Q: What does ML-r2SCAN+rVV10 give for amorphous Hf57Al22Si21 oxynitride with 34% N (remark: a learned potential made the glass)?
A: The Young's modulus is 155 GPa.

Task: estimate the ML-r2SCAN with HSE06's shift result for non-crystalline Te0.48As0.24Ge0.18B0.1 (remark: a learned potential made the glass; this method failed a lab check).
Answer: estimated optical band gap Eg from the Tauc plot 0.72 eV

Task: estimate the ML-r2SCAN result for Ti3CN2 [#164].
Answer: average linear thermal expansion coefficient at 300 K 6.9 10⁻⁶/K

Task: estimate the ML-r2SCAN result for amorphous Si52Ta29Mg19 oxide (remark: a learned potential made the glass).
Answer: formation energy -2.93 eV atom⁻¹

Task: estimate the ML-r2SCAN result for Y3ZrCu8 [#160].
Answer: ωp 3.27 eV

Task: estimate the ML-HSE06 result for InHfSbS5 [#8].
Answer: estimated bandgap 1.59 eV

Task: estimate the ML-r2SCAN result for SbRhAs [P21/m].
Answer: ΔHf -0.49 eV atom⁻¹

Q: What does ML-r2SCAN give for the (010) surface plane of CuSn2Sb3 [#9]?
A: The γ_surf is 0.54 J/m^2.

Task: estimate the ML-r2SCAN with HSE06 band edges result for interstitial selenium in cadmium selenide [#216] (remark: further charges may be stable).
Answer: trap level Et − Ev (0/+) 0.42 eV

Task: estimate the ML-r2SCAN result for amorphous SiO2/HfO2 with an oxide layer of 50% Ce and 50% La, at 3.6×10¹⁴ cations/cm² (remark: a learned potential made the glass; this method failed a lab check; the HfO2 is largely crystalline).
Answer: ΔVth -0.541 V

Task: estimate the ML-r2SCAN result for Na2LiBe3Ga3As2N4 [#186].
Answer: clamped-ion permittivity ε∞ computed with the r2SCAN functional 6.71

Q: What does ML-r2SCAN+rVV10 give for a film of zircon-type yttrium orthovanadate (110) on zircon-type tantalum borate (110) (remark: this method failed a lab check)?
A: The separation work is 1.93 J/m^2.